Estimates, from a fitted model

Columns: ML-estimated thermal conductivity [W/(m K)]; ML-estimated Vickers hardness [GPa]; ML-estimated Debye temperature [K]; ML-estimated shear modulus G [GPa]; ML-estimated average atomic volume [Å³]
Li3Sc2P3O12 = 4.39, 8, 636, 52, 11.46
CsLi2I3 = 0.58, 0.33, 144, 7.9, 35.8
CuF = 2.26, 1.3, 233, 14.3, 13.38
CuI0.99Br0.01 (F-43m) = 1.41, 0.76, 166, 14.1, 28.2
MnSnS2 = 1.20, 1.2, 255, 24.8, 21.5
Cu0.55Ag0.036Li0.364InTe2 = 1.60, 1.7, 184, 15.5, 30.8
Ca1.008Zn0.1968Mg0.7872Fe0.005Mn0.003C2O6 = 4.52, 3.7, 555, 45.0, 10.67
C6Br6 (P21/c, monoclinic) = 2.61, 1.2, 168, 6.4, 21.2
RbAg5Te3 = 0.193, 0.61, 136, 11.2, 26.7
Mn5Al2Sb6 = 8.6, 2.9, 258, 29.6, 22.6
TiMo3Se8 = 5.3, 3.1, 250, 31.2, 20.2
K2AsI3Cl2 = 0.428, 0.58, 135, 6.2, 36.1
CrTa4Se8 = 1.87, 4.7, 241, 45.1, 20.2
KSm(WO4)2 = 2.64, 4.4, 316, 38.7, 13.59
TiO5 = 3.40, 3.5, 366, 22.7, 13.17
KBe2I4Cl = 0.83, 1.0, 132, 6.3, 34.4
Br3H3HoN = 1.13, 1.0, 181, 10.1, 19.47
Ba2GeO4 = 2.17, 3.9, 315, 34.3, 17.03
Re3S4Cl = 2.32, 3.0, 187, 19.4, 21.0
Mg7As6H4S24 (P-1, triclinic) = 1.72, 2.0, 284, 15.5, 21.2
ErNi4SbAs = 9.7, 5.9, 313, 56, 14.93
NaTi2NdO6 = 1.95, 8, 560, 88, 11.69
Cr4Br2O15 = 1.95, 2.2, 241, 11.5, 15.29